Output of a DFT surrogate for possibly hypothetical materials (not simulated directly)

Calculations on the BaHfN2(001)/CaHI(001) heterojunction with ML-r²SCAN+rVV10 with HSE06 band edges yield a valence-band edge of BaHfN2 above that of CaHI of 3.2 eV.
With ML-r²SCAN+rVV10 with HSE06 band edges, we obtain for the rhombohedral Ga2O3(01-12)/Rb2CN2(0001) [P-3m1] heterojunction a valence-band edge of Ga2O3 above that of Rb2CN2 of -2.6 eV.
With ML-r²SCAN+rVV10 with HSE06 band edges, we obtain for the orthorhombic SrZrO3(001)/BaO(100) heterojunction a valence-band edge of SrZrO3 above that of BaO of -1.2 eV.
Calculations on the RuAs2(010)/rhombohedral GeTe(11-20) heterojunction with ML-r²SCAN+rVV10 with HSE06 band edges yield a valence-band edge of RuAs2 above that of GeTe of -1.0 eV.
Calculations on the ZrCl2(0001)/AgAlSe2(110) heterojunction with ML-r²SCAN+rVV10 with HSE06 band edges yield a valence-band edge of ZrCl2 above that of AgAlSe2 of 1.7 eV.
With ML-r²SCAN+rVV10 with HSE06 band edges, we obtain for the BaSe(100)/K2S3(110) heterojunction, coincidence cell 2 a valence-band edge of BaSe above that of K2S3 of 0.0 eV.
Calculations on P63/m Ca5P3O12F(10-11) on P42/mnm MgSb2O6(101) with ML-r²SCAN+rVV10 with HSE06 band edges yield a valence-band edge of Ca5P3O12F above that of MgSb2O6 of -0.1 eV.
Calculations on the KF(100)/LiF(100) heterojunction with ML-r²SCAN+rVV10 with HSE06 band edges yield a valence-band edge of KF above that of LiF of 0.6 eV.
Calculations on the BaHCl(001)/As2O5(100) heterojunction with ML-r²SCAN+rVV10 with HSE06 band edges yield a valence-band edge of BaHCl above that of As2O5 of 2.8 eV.
With ML-r²SCAN+rVV10 with HSE06 band edges, we obtain for the AlGaAs2(100) [zincblende (110)]/RuIn3(100) heterojunction a valence-band edge of AlGaAs2 above that of RuIn3 of -0.4 eV.
Calculations on the YPtSb(110)/NdScO3(100) heterojunction with ML-r²SCAN+rVV10 with HSE06 band edges (remark: 4f levels left out) yield a valence-band edge of YPtSb above that of NdScO3 of 4.0 eV.
With ML-r²SCAN+rVV10 with HSE06 band edges, we obtain for the SrMoO4(001)/MgSe(100) heterojunction a valence-band edge of SrMoO4 above that of MgSe of -3.5 eV.
Calculations on Fm-3m Cs2TeCl6(111) on Fm-3m LiI(111) with ML-r²SCAN+rVV10 with HSE06 band edges yield a valence-band edge of Cs2TeCl6 above that of LiI of -1.3 eV.
With ML-r²SCAN+rVV10 with HSE06 band edges, we obtain for the Mg3P2O8(011)/hexagonal MoTe2(0001) heterojunction, coincidence cell 2 a valence-band edge of Mg3P2O8 above that of MoTe2 of -4.0 eV.
With ML-r²SCAN+rVV10 with HSE06 band edges, we obtain for the monoclinic HfO2(11-1)/SrSe(100) heterojunction a valence-band edge of HfO2 above that of SrSe of -2.4 eV.
Calculations on the NiCl2(0001)/Ca4Bi2O(001) heterojunction, coincidence cell 2 with ML-r²SCAN+rVV10 with HSE06 band edges yield a valence-band edge of NiCl2 above that of Ca4Bi2O of -3.6 eV.
Calculations on Fm-3m KCl(100) on P-43n Ag3PO4(110) with ML-r²SCAN+rVV10 with HSE06 band edges yield a valence-band edge of KCl above that of Ag3PO4 of -1.9 eV.
Calculations on the Cu2HgSiTe4(001)/monoclinic Ga2O3(100) heterojunction with ML-r²SCAN+rVV10 with HSE06 band edges yield a valence-band edge of Cu2HgSiTe4 above that of Ga2O3 of 3.5 eV.
With ML-r²SCAN+rVV10 with HSE06 band edges, we obtain for the Nb2O5(001)/ZnO(0001)B heterojunction, coincidence cell 3 a valence-band edge of Nb2O5 above that of ZnO of -0.7 eV.
With ML-r²SCAN+rVV10 with HSE06 band edges, we obtain for R-3c Ba3W2O9(11-20) on Pm-3m CsBr(110), fit 2 a valence-band edge of Ba3W2O9 above that of CsBr of 0.1 eV.
With ML-r²SCAN+rVV10 with HSE06 band edges, we obtain for I4/mmm Bi2O2Se(112) on R-3m Cs2O(0001) a valence-band edge of Bi2O2Se above that of Cs2O of -1.1 eV.
With ML-r²SCAN+rVV10 with HSE06 band edges, we obtain for I4mm BaSrTi2O6(110) [perovskite (100)] on F-43m ZnSe(110) a valence-band edge of BaSrTi2O6 above that of ZnSe of -1.8 eV.
Calculations on the trigonal Si3N4(10-10)/ScAlN2(110) [wurtzite (10-10)] heterojunction with ML-r²SCAN+rVV10 with HSE06 band edges yield a valence-band edge of Si3N4 above that of ScAlN2 of 0.1 eV.
Calculations on the CdBr2(0001) [4H polytype]/RuAl2(001) heterojunction with ML-r²SCAN+rVV10 with HSE06 band edges yield a valence-band edge of CdBr2 above that of RuAl2 of -3.8 eV.